Neural-network predictions for real and hypothetical materials (not calculations)

When tetragonal Y$_{6}$Ga$_{12}$Ag$_{3}$Bi$_{9}$TePt$_{8}$ [P$\bar{4}$m2] is calculated with ML-r2SCAN+rVV10, the volume-normalised absorption cross-section of a small spherical particle in water over 700–1350 nm is 4.76 μm²/μm³. We ran ML-r²SCAN on orthorhombic intermetallic SrYCu$_{3}$ [Cmcm] and found that its bulk modulus −V(∂P/∂V) is 54 GPa.